# Machine-learning estimates for materials that may not exist

ML-r2SCAN run on CaLaZn5Pt3 (Cm) finished: formation energy from the elements = -0.7 eV atom⁻¹
ML-r²SCAN+rVV10 run on BiAg2BSe4 (I-4) finished: formation energy from the elements = -0.1 eV atom⁻¹